Estimates, from a fitted model

# ML-estimated bandgap [eV]; ML-estimated formation enthalpy per atom [eV per atom]; ML-estimated volume per atom [Å^3]; ML-estimated Debye temperature [K]
RuSe0.0392S1.9208 1.37, -0.70, 14.7, 541
MnCaSO (#186) 2.84, -2.19, 18.2, 349
SbTeBr 1.35, -0.33, 32, 148
InSb0.72P0.28 0.28, -0.19, 31, 221
NaSbAs2Se6 1.42, -0.33, 26, 167
Cu2.06Bi1.02Ge0.4845Sn0.0855Si0.41Se4 1.07, -0.34, 23, 206
Ca0.9Cd0.1O (#225) 5.71, -3.09, 13.9, 584
Cu2SrBaS4 1.62, -1.32, 22, 281